| crystal | space group | method | remark | result |
|---|---|---|---|---|
| RbGaPo2 | I4/mcm | ML-r²SCAN+rVV10 | - | predicted band gap 0.7 eV |
| amorphous Ni0.84La0.11Hf0.05 | - | ML-r2SCAN meta-GGA | a learned potential made the glass | formation energy -0.1 eV/atom |